{"formula": "single-layer MoSi2N4 supported on HfN(100)", "xc": "ML-r²SCAN+rVV10 with HSE06 band edges", "remark": "this method failed a lab check", "electron barrier [eV]": -0.15}
{"formula": "single-layer MoSi2N4 supported on Ag(100)", "xc": "ML-r²SCAN+rVV10 with HSE06 band edges", "remark": "this method failed a lab check", "electron barrier [eV]": 0.09}
{"formula": "single-layer Bi2Te3 supported on Sn(101)", "xc": "ML-r²SCAN+rVV10 with HSE06 band edges", "remark": "this method failed a lab check", "electron barrier [eV]": -0.65}
{"formula": "monolayer α-In2Se3 (tetrahedral In down) on Re(0001)", "xc": "ML-r²SCAN+rVV10 with HSE06 band edges", "remark": "this method failed a lab check", "electron barrier [eV]": 0.14}
{"formula": "monolayer WSSe (Se side down) on IrO2(110)", "xc": "ML-r²SCAN+rVV10 with HSE06 band edges", "remark": "this method failed a lab check", "electron barrier [eV]": 1.92}
{"formula": "single-layer BiOI supported on Ag(100)", "xc": "ML-r²SCAN+rVV10 with HSE06 band edges", "remark": "this method failed a lab check", "electron barrier [eV]": -0.57}
{"formula": "monolayer ZrSe3 on Sc(0001)", "xc": "ML-r²SCAN+rVV10 with HSE06 band edges", "remark": "this method failed a lab check", "electron barrier [eV]": 0.04}
{"formula": "single-layer MoSSe (S side down) supported on Ti(0001)", "xc": "ML-r²SCAN+rVV10 with HSE06 band edges", "remark": "this method failed a lab check", "electron barrier [eV]": 0.80}